Crystal  Space group  System  Functional  Remark  Result
Tm$_3$Te$_4$ (171) surface  Cmmm, orthorhombic  -  ML-r²SCAN+rVV10  -  E$_{vac}$ − E$_F$ 3.6 eV
a-SiO$_2$/a-HfO$_2$ (oxide layer: 75% Mo + 25% V)  -  -  ML-r2SCAN  a learned potential made the glass; this method failed a lab check; the HfO2 is largely crystalline  change in threshold voltage -0.24 V
melt-quenched amorphous Te$_{84}$As$_8$Ge$_8$  -  -  ML-HSE06  a learned potential made the glass  estimated band gap excluding tail states 1.2 eV
Pd$_4$Cu$_3$Ge$_2$ (001) surface  C2/m, monoclinic  -  ML-RPBE  -  ΔE_OOH* (RPBE) 3.8 eV
Co$_4$Ge$_5$ (100) surface  Pnma, orthorhombic  -  ML-r2SCAN  -  E$_{vac}$ − E$_F$ 4.7 eV
TiPo$_5$  Cmcm, orthorhombic  Po_Ti + Ti_Po antisite pair, charge: 0  ML-r²SCAN+rVV10  -  swap energy ΔE$_{swap}$ for two nearby atoms 2.1 eV
InAl$_3$N$_4$  Cm, monoclinic  Si replacing Al  ML-DD-RSH-CAM  further charges may be stable  (+/0) thermodynamic transition level above the valence band edge 4.1 eV
HgZn$_2$O$_3$  Fdd2, orthorhombic  O diffusion via vacancies, path: the easiest  ML-r²SCAN on a learned potential's paths  -  migration energy ΔE$_m$ 0.8 eV
Ho2Te2O7  P2/c  -  ML-r2SCAN  -  ε(0) 16
amorphous Hf60Zr24Cu16 oxide  -  -  ML-r²SCAN+rVV10  a learned potential made the glass  Young's modulus E 138 GPa
ZrGeTe$_3$  C2/m, monoclinic  -  ML-r²SCAN+rVV10  -  B$_0$ 24 GPa
melt-quenched amorphous Te$_{44}$Si$_{28}$S$_{28}$  -  -  ML-r²SCAN with HSE06's shift  a learned potential made the glass; this method failed a lab check  estimated E$_g$ (Tauc) 1.2 eV